formula; functional; remark; ideal work of separation [J/m^2]
GaSb(100) [F-43m]/Na2PtO2(001) [Immm] junction; ML-r2SCAN+rVV10; this method failed a lab check; 0.64
NaBr(100) [Fm-3m]/SnF4(001) [I4/mmm] junction; ML-r2SCAN+rVV10; this method failed a lab check; 0.16
Pnnm CuSe2(010) on I4/mcm BaTe2(100); ML-r2SCAN+rVV10; this method failed a lab check; 0.50
WC(10-10) [P-6m2]/Ba2PdF6(100) [Cmce] junction; ML-r2SCAN+rVV10; this method failed a lab check; 0.51
P4/mmm SrNb4O6(001) on Fm-3m CdO(100); ML-r2SCAN+rVV10; this method failed a lab check; 1.66
P63/mmc PtSb(10-11) on F-43m GaAs(110); ML-r2SCAN+rVV10; this method failed a lab check; 1.32
YAg(100) [Pm-3m]/InGaAs2(001) [P-4m2] [zincblende (100)] junction; ML-r2SCAN+rVV10; this method failed a lab check; 2.72
P-3m1 NiTe2(0001) on P21/c Mg3P2O8(011); ML-r2SCAN+rVV10; this method failed a lab check; 0.24
P63/mmc Mg(10-11) on Ibam Ba2ZnAs2(010); ML-r2SCAN+rVV10; this method failed a lab check; 0.65
PtTe(0001) [R-3m]/MoC(10-10) [P-6m2] junction; ML-r2SCAN+rVV10; this method failed a lab check; 1.08
GaSb(100) [F-43m]/Ga3PO7(11-20) [R3m] junction; ML-r2SCAN+rVV10; this method failed a lab check; 1.65
P63/mmc La(0001) on P3221 SiO2(10-11), fit 2; ML-r2SCAN+rVV10; this method failed a lab check; 2.97
CrSb(0001) [P6_3/mmc]/Ba2ZrO4(001) [I4/mmm] junction; ML-r2SCAN+rVV10; this method failed a lab check; 1.25
CaMoO4(001) [I4_1/a]/CdS(100) [F-43m] junction; ML-r2SCAN+rVV10; this method failed a lab check; 0.65
Cmcm YGe3(010) on Fm-3m Au(111); ML-r2SCAN+rVV10; this method failed a lab check; 2.64
ThP(100) [Fm-3m]/La2O3(0001) [P-3m1] junction, lattice match 2; ML-r2SCAN+rVV10; this method failed a lab check; 1.17
F-43m GaSb(110) on I41/amd SrCu2O2(100); ML-r2SCAN+rVV10; this method failed a lab check; 0.77
ZrAl3(001) [I4/mmm]/TaN(100) [Fm-3m] junction, lattice match 2; ML-r2SCAN+rVV10; this method failed a lab check; 2.39
P-3m1 BaMg2As2(10-11) on P21/c Ba2TiO4(001); ML-r2SCAN+rVV10; this method failed a lab check; 0.85
PbCl2(001) [Pnma]/InGaN2(010) [Pmc2_1] [wurtzite (10-10)] junction; ML-r2SCAN+rVV10; this method failed a lab check; 0.97
BP(100) [F-43m]/KPrO2(0001) [R-3m] junction; ML-r2SCAN+rVV10; this method failed a lab check; 0.44
Bi2OS2(001) [P4/nmm]/BaTiO3(100) [P4mm] junction; ML-r2SCAN+rVV10; this method failed a lab check; 1.04
CaI2(0001) [P-3m1]/CsF(100) [Fm-3m] junction; ML-r2SCAN+rVV10; this method failed a lab check; 0.14
CoAl(111) [Pm-3m]/Ni2Si(100) [Pnma] junction; ML-r2SCAN+rVV10; this method failed a lab check; 4.83